Surrogate-model predictions

We ran surrogate r2SCAN+rVV10 on hexagonal NiAs(10-11) on top of TiSi₂(001) [Cmcm] and found that its work of separation is 2.8 J/m².

When cubic Rh(111) on top of cubic YB₆(111) is calculated with surrogate r2SCAN+rVV10, the work of separation is 3.8 J/m².